1. Ca3Zn2In9 (space group Immm): ML-DFT-r2SCAN Debye temperature 189 K
2. Y3Ga5 (space group Cmcm): ML-DFT-r2SCAN Debye temperature 318 K
3. Ti4GeO2As (space group P-6m2): ML-DFT-r2SCAN Debye temperature 506 K
4. Y2ScCu4Ge4 (space group Immm): ML-DFT-r2SCAN Debye temperature 426 K
5. LaY5Al6 (space group Immm): ML-DFT-r2SCAN Debye temperature 326 K
6. Pd3RuCo2 (space group P-3m1): ML-DFT-r2SCAN Debye temperature 367 K
7. Y4GeS3 (space group R-3m): ML-r²SCAN+rVV10 Debye temperature 391 K
8. SnTaCo (space group Cmcm): ML-DFT-r2SCAN Debye temperature 308 K
9. Pd3Al (space group Pm-3m): ML-DFT-r2SCAN Debye temperature 310 K
10. Zr2YSi2 (space group C2/m): ML-DFT-r2SCAN Debye temperature 450 K
11. TlAlN2 (space group Pna21): ML-DFT-r2SCAN Debye temperature 436 K
12. BaPtAl2Ge (space group I4mm): ML-DFT-r2SCAN Debye temperature 292 K
13. Sr2Au3Ga4Ge2 (space group Cmmm): ML-DFT-r2SCAN Debye temperature 220 K
14. Sc2AlAs3 (space group Imm2): ML-DFT-r2SCAN Debye temperature 380 K
15. PdAl3 (space group Im-3): ML-r²SCAN+rVV10 Debye temperature 420 K
16. YMg2Co4Mo2Ir (space group P1): ML-DFT-r2SCAN Debye temperature 363 K
17. Tm6CoSb2 (space group P-62m): ML-r²SCAN+rVV10 Debye temperature 229 K
18. K2SnPdSe4S (space group Pc): ML-DFT-r2SCAN Debye temperature 169 K
19. Ni2PtTe6 (space group P-31m): ML-r²SCAN+rVV10 Debye temperature 213 K
20. MnGa2WO8 (space group Cmmm): ML-r²SCAN+U Debye temperature 608 K
21. Ba2MgRhO6 (space group P-1): ML-DFT-r2SCAN Debye temperature 438 K
22. BaIrIn2Sn (space group I4mm): ML-DFT-r2SCAN Debye temperature 194 K
23. NbCuIr (space group P63/mmc): ML-DFT-r2SCAN Debye temperature 352 K
24. Hf5P3 (space group P63/mcm): ML-DFT-r2SCAN Debye temperature 312 K
25. KFeI3 (space group P21/c): ML-r²SCAN+U+rVV10 Debye temperature 129 K
26. RaBiO(BO3) (space group Pnma): ML-DFT-r2SCAN Debye temperature 248 K
27. EuCo(PO4)2 (space group P-1): ML-r²SCAN+U Debye temperature 444 K
28. Y6AuSe5 (space group R-3m): ML-DFT-r2SCAN Debye temperature 289 K
29. C2H12MnTa10O6 (space group P-1): ML-r²SCAN+rVV10 Debye temperature 400 K
30. Al2Fe2ReAg5 (space group R3): ML-DFT-r2SCAN Debye temperature 272 K
31. Ni6RhCu (space group C2/m): ML-DFT-r2SCAN Debye temperature 465 K
32. Ba2NiH4F2 (space group Cm): ML-DFT-r2SCAN Debye temperature 301 K